Approximate values: calculated results with some random noise added.

For the Y–C complex (Y_Al–C_N) in AlN, the ε(0/−1) − E_v at the approximate HSE06 hybrid DFT level of theory is 2.04 eV.
The approximate PBE0 functional places the ε(0/−1) − E_v for the Ti–P complex (Ti_Hf–P_Si) in zircon-type HfSiO₄ at 6.6 eV.
For the O–H complex (Oᵢ–Hᵢ) in beta-Si₃N₄ (remark: the host may rearrange around H_i–O_i(-1)), the ε(+1/−1) − E_v at the approximate r2SCAN meta-GGA level of theory is about 0.22 eV.
In approximate HSE06 hybrid DFT, the ε(0/−1) − E_v associated with the Mg–In complex (Mg_Hf–In_Hf) in monoclinic HfO₂ (remark: the host may rearrange around In_Hf–Mg_Hf(0)) is about 1.2 eV.
With approximate r2SCAN meta-GGA, the ε(+2/0) − E_v for the Sn–F complex (Sn_In–F_O) in ZnGaInO₄ (P2/m, an ordered alloy) (remark: at or just beyond a band edge in HSE06) is about 2.67 eV.
The approximate HSE06 hybrid DFT ε(+1/0) − E_v for a B substitutional on C in 4H-SiC (P6₃mc) is about 0.36 eV.
Note on the Si–Mg complex (Si_C–Mg_C) in C (Fd-3m): ε(0/−1) − E_v with approximate r2SCAN meta-GGA is about 3.24 eV.
Estimated ε(−3/−4) − E_v for Ge on Al's site next to Zr on Al's site in alpha-Al2O3 (R-3c) (remark: some electrons of Ge_Al–Zr_Al(-3) may be the host's own; some electrons of Ge_Al–Zr_Al(-4) may be the host's own; Ge_Al–Zr_Al(-4) may not be converged; the host may rearrange around Ge_Al–Zr_Al(-4)) (approximate r2SCAN meta-GGA): 7.0 eV.
Here the ε(+4/0) − E_v for the C–Be complex (C_N–Be_Al) in AlN (remark: Be_Al–C_N(+4) may not be converged) is given by approximate r2SCAN meta-GGA as 0.5 eV.
Checked the approximate HSE06 hybrid DFT ε(0/−1) − E_v for a vacancy of O next to a vacancy of O in monoclinic ZrO2 (P21/c) and got 4.81 eV.
The ε(0/−1) − E_v obtained with approximate r2SCAN meta-GGA for Al on Si's site next to S on O's site in α-quartz SiO2 (P3221) is about 2.33 eV.
Evaluating the ε(+8/+6) − E_v for the W–C complex (W_Hf–C_O) in ZrHfO₄ (Pc, an ordered alloy) (remark: the host may rearrange around C_O–W_Hf(+8); C_O–W_Hf(+8) may not be converged; the host may rearrange around C_O–W_Hf(+6); C_O–W_Hf(+6) may not be converged) with approximate HSE06 hybrid DFT gives 1.7 eV.
The approximate r2SCAN meta-GGA value of the ε(−2/−3) − E_v for the vacancy–Y complex (V_O–Y_Hf) in HfSiO₄ (I4₁/amd) is about 5.89 eV.
Density functional theory with approximate r2SCAN meta-GGA puts the ε(+2/0) − E_v for Be on Ga's site next to a vacancy of N in wurtzite GaN (P63mc) at about 0.78 eV.
For the vacancy–C complex (V_O–C_O) in alpha-quartz SiO₂ (remark: C_O–v_O(0) has rearranged away from the named sites; C_O–v_O(-1) has rearranged away from the named sites), the approximate HSE06 hybrid DFT ε(0/−1) − E_v is about 4.2 eV.
For a system consisting of the Sr–F complex (Sr_Hf–F_O) in ZrHfO₄ (Pc, an ordered alloy), the approximate HSE06 hybrid DFT ε(−1/−3) − E_v is 5.56 eV.
For the ε(+1/0) − E_v for an O vacancy in corundum (Al₂O₃), the approximate PBE0 value is about 4.4 eV.
For the vacancy–vacancy complex (V_Te–V_Te) in CdTe, we find the approximate HSE06 hybrid DFT ε(+4/+2) − E_v to be about 0.48 eV.
